Task: estimate the ML-r2SCAN+rVV10 result for Cs2TlYCl6 [P21/c].
Answer: electron band mass 1.20 m0

Task: estimate the ML-DFT (r2SCAN) result for K5AlO4 [Pbca].
Answer: electron band mass 0.48 m0

Task: estimate the ML-DFT (r2SCAN) result for Ba2CuPaO6 [Fm-3m].
Answer: electron band mass 5.1 m0

Q: What does ML-r2SCAN+U give for MnO(SO4) [C2/c]?
A: The electron band mass is 1.43 m0.

Task: estimate the ML-DFT (r2SCAN) result for monoclinic C12H18N4O6 [P2_1/c].
Answer: electron band mass 6.9 m0

Task: estimate the ML-r2SCAN+rVV10 result for triclinic O9Ru2Si2 [P1].
Answer: electron band mass 3.9 m0

Task: estimate the ML-r2SCAN+rVV10 result for rhombohedral LaSe2Tl [R-3m].
Answer: electron band mass 1.20 m0

Q: What does ML-DFT (r2SCAN) give for CaCu2S2 [I41/amd]?
A: The electron band mass is 0.41 m0.

Task: estimate the ML-r2SCAN+rVV10 result for triclinic C16H17BrN2O4 [P-1].
Answer: electron band mass 8.5 m0

Task: estimate the ML-HSE06 + SOC result for rhombohedral ordered Hg0.5Cd0.5Te0.5Se0.5 [R3m].
Answer: electron band mass 0.053 m0

Q: What does ML-DFT (r2SCAN) give for trigonal NiS14Si2Y6 [P3]?
A: The electron band mass is 7.4 m0.

Q: What does ML-r2SCAN+rVV10 give for orthorhombic InLa3Te6 [Pnnm]?
A: The electron band mass is 0.47 m0.

Q: What does ML-r2SCAN+rVV10 give for monoclinic CrIO6Rb [P2_1/c]?
A: The electron band mass is 11.4 m0.

Q: What does ML-DFT (r2SCAN) give for orthorhombic Cs2SeO3 (cesium selenite) [C222_1]?
A: The electron band mass is 2.13 m0.

Q: What does ML-r2SCAN+U give for monoclinic GeMoNaO5 [C2/c]?
A: The electron band mass is 1.50 m0.

Q: What does ML-r2SCAN+rVV10 give for K3Nb2BiSe11 [Cc]?
A: The electron band mass is 1.65 m0.

Q: What does ML-r2SCAN+U give for monoclinic Eu4Nb2O9 [Cc]?
A: The electron band mass is 2.60 m0.

Task: estimate the ML-DFT (r2SCAN) result for monoclinic HgLiNpO5 [C2/c].
Answer: electron band mass 9.2 m0

Task: estimate the ML-DFT (r2SCAN) result for monoclinic Ba2GaN2O5Sc2Y [C2/c].
Answer: electron band mass 0.80 m0

Q: What does ML-DFT (r2SCAN) give for Sn2Pd3Pb4O9 [Immm]?
A: The electron band mass is 0.56 m0.

Task: estimate the ML-r2SCAN+rVV10 result for monoclinic FH13O4Si11 [C2].
Answer: electron band mass 2.06 m0

Q: What does ML-r2SCAN+rVV10 give for triclinic C19H31ClN2O [P1]?
A: The electron band mass is 7.1 m0.

Q: What does ML-r2SCAN+rVV10 give for rhombohedral Br4FN5Sr10 [R-3m]?
A: The electron band mass is 0.54 m0.

Q: What does ML-DFT (r2SCAN) give for tetragonal HgLiNO2Ta [I4_1md]?
A: The electron band mass is 0.49 m0.